{"compound": "In5CuHf6", "space_group": "Cmmm", "method": "ML-DFT-r2SCAN", "G [GPa]": 55}
{"compound": "amorphous Y₂O₃-SiO₂-TiO₂ (molar ratio 34.2:55:10.7)", "method": "an ML model of a learned potential", "volumetric mass density [g/cc]": 3.98}
{"compound": "LiInSe₂ (lithium selenoindate)", "space_group": "#33", "system": "silver on the indium site (Ag_In)", "method": "ML-r2SCAN+rVV10 with HSE06 band edges", "remark": "further charges may be stable", "(0/−) CTL above the VBM [eV]": 1.09}
{"compound": "antiperovskite Dy₃InN(100)", "method": "ML-DFT-r2SCAN", "E_surf [J/m2]": 1.20}
{"compound": "Tm₃B₅O₁₂", "space_group": "#53", "system": "nitrogen on the oxygen site (N_O)", "method": "ML-r2SCAN with HSE06 band edges", "remark": "further charges may be stable; 4f levels left out", "(0/−) CTL above the VBM [eV]": 2.23}
{"compound": "GaP/In0.8125Ga0.1875As0.1875P0.8125 on GaAs(001)", "method": "ML-HSE06+SOC", "remark": "this method failed a lab check", "conduction band discontinuity ΔEc (positive if higher in In₀.₈₁₂₅Ga₀.₁₈₇₅As₀.₁₈₇₅P₀.₈₁₂₅) [eV]": -0.21}
{"compound": "amorphous ZrO₂-Al₂O₃ (molar ratio 93.6:6.4)", "method": "ML-DFT-r2SCAN", "remark": "a learned potential made the glass", "static dielectric constant": 22.3}
{"compound": "Ga2HgSiTe2Se2", "space_group": "C2", "system": "V on Ga's site, in the growth that favours it most", "method": "ML-r2SCAN+rVV10 with HSE06 band edges", "remark": "further charges may be stable", "formation energy ΔEf with the Fermi level at the center of the bandgap [eV]": 1.21}
{"compound": "TaPd3Pt4", "space_group": "I4/mmm", "system": "(001) surface", "method": "ML-r2SCAN+rVV10", "WF [eV]": 4.94}
{"compound": "YS/AlGaN₂ (000-1) interface", "method": "ML-r2SCAN with HSE06 band edges", "remark": "this method failed a lab check", "ΦBn [eV]": 1.36}
{"compound": "C5H7CaCl2N3O3", "space_group": "P-1", "method": "ML-r2SCAN+rVV10", "G [GPa]": 9.0}
{"compound": "Hg₁₂Zn₅RhO₁₈", "space_group": "#8", "method": "ML-DFT-r2SCAN", "formation energy [eV/atom]": -0.65}
{"compound": "MoReN", "space_group": "Pnnm", "system": "Mo and Re on each other's sites, charge: 0", "method": "ML-DFT-r2SCAN", "swap energy ΔE_swap for two nearby atoms [eV]": 0.67}
{"compound": "La2MgTiO6", "space_group": "P21/c", "method": "ML-DFT-HSE06", "optical dielectric constant": 4.48}
{"compound": "amorphous B₂O₃-SiO₂-La₂O₃ (molar ratio 51.6:41.3:7.1)", "method": "ML-r2SCAN+rVV10", "remark": "a learned potential made the glass", "E [GPa]": 40.6}
{"compound": "CaBeGaN", "space_group": "P4/nmm", "method": "ML-DFT-r2SCAN", "bulk modulus K [GPa]": 82}
{"compound": "Al₃GaSb₄", "space_group": "#215", "method": "ML-r2SCAN+rVV10", "remark": "without LO-TO splitting", "maximum zone-center phonon frequency (no LO-TO splitting) [cm⁻¹]": 335}
{"compound": "LiGaO₂ (010) covered by Tl (0001)", "method": "ML-r2SCAN+rVV10", "remark": "this method failed a lab check", "interface separation energy [J/m2]": 0.63}
{"compound": "Bi17W3O34", "space_group": "P1", "method": "ML-PBEsol+U", "remark": "without LO-TO splitting", "maximum zone-center phonon frequency (no LO-TO splitting) [cm⁻¹]": 851}
{"compound": "GdNbCd₄Ga₃PO₁₅", "space_group": "#25", "method": "ML-DFT-r2SCAN", "predicted Eg [eV]": 2.32}
{"compound": "WIr/InAs (100) interface", "method": "ML-r2SCAN with HSE06 band edges", "remark": "this method failed a lab check", "ΦBn [eV]": -0.29}
{"compound": "AlN (aluminium nitride)", "space_group": "#216", "system": "silicon on the aluminum site (Si_Al)", "method": "an ML model of the study of a defect (r2SCAN, against HSE06's band edges)", "remark": "further charges may be stable", "formation energy of the defect with the Fermi level at mid-gap, under growth conditions that favour it [eV]": -1.01}
{"compound": "tetragonal TiAl₃ (112)/tetragonal InGaSb₂ (100) [zincblende (110)] stack", "method": "ML-r2SCAN+rVV10", "remark": "this method failed a lab check", "work of separation per unit area [J/m2]": 1.41}
{"compound": "C8H10N4O4", "space_group": "P-1", "method": "ML-r2SCAN+rVV10", "hole effective mass mp* [mₑ]": 7.3}
{"compound": "CaGeS", "space_group": "#62", "method": "ML-DFT-r2SCAN", "G [GPa]": 33.6}
{"compound": "W₉O₂₂N₂", "space_group": "#63", "method": "ML-DFT-PBEsol", "formation energy [eV/atom]": -1.98}
{"compound": "La₃ScAlGa₃Ge₆", "space_group": "#6", "method": "ML-DFT-r2SCAN", "G [GPa]": 41.2}
{"compound": "Hf5TaZnW2N7", "space_group": "P4/mmm", "method": "ML-DFT-r2SCAN", "predicted Eg [eV]": 0.00}
{"compound": "W₈₃Ga₁₇ glass", "method": "ML-DFT-r2SCAN", "remark": "a learned potential made the glass", "per-atom formation energy [eV/atom]": 0.38}
{"compound": "CaU(PI₄)₂", "space_group": "#62", "method": "ML-r2SCAN+U", "predicted Eg [eV]": 1.17}
{"compound": "Cu₅FeRh₆O₁₃(102)", "space_group": "#4", "system": "from the bulk band edges", "method": "ML-r2SCAN+U", "ionization energy [eV]": 5.07}
{"compound": "MnH6C2P2O6", "space_group": "P-1", "method": "ML-DFT-r2SCAN", "static dielectric constant": 5.20}